ML-r²SCAN predicts that orthorhombic Ge₃PdPr (space group Cmmm) has an elastic constant (C12) of 62 GPa. ML-r²SCAN gives tetragonal CuPd₂Tc₂ (space group P4/mbm) an elastic constant (C12) of 171 GPa. ML-r²SCAN predicts that tetragonal Ge₇Ni₄Sc₄ (space group I4/mmm) has an elastic constant (C12) of 79 GPa. ML-r²SCAN gives monoclinic Mg₃Rh₂Sb₂ (space group C2/m) an elastic constant (C12) of 66 GPa. ML-r²SCAN+rVV10 gives MnBiInSe3 (space group Cmcm) an elastic constant (C12) of 20 GPa. ML-r²SCAN gives monoclinic GaGeLa₂ (space group P2₁/m) an elastic constant (C12) of 35 GPa. ML-r²SCAN gives Mg3Zn2Ni10Ru5C3N2 (space group P1) an elastic constant (C12) of 143 GPa. ML-r²SCAN gives NbNi9Sn2 (space group P-6m2) an elastic constant (C12) of 153 GPa.